ML estimates:

Crystal	Space group	Case	Method	Remark	Result
Na2Rh2GeS6	C2/m	S vacancy, optimal growth conditions for forming the defect	ML-r2SCAN+rVV10 with HSE06 band edges	further charges may be stable	energy of defect formation with the Fermi level at the gap centre 1.84 eV
ordered In0.75Al0.25P	P-42c	Al–In antisite pair, charge: 0	ML-r2SCAN	-	antisite pair formation energy (nearby sites) -0.11 eV
MgAl12	R-3	-	ML-r2SCAN	-	estimated electronic band gap 0.00 eV
Ho3UGa8Pt3	P-4m2	(001) surface	ML-r2SCAN	-	work function 3.69 eV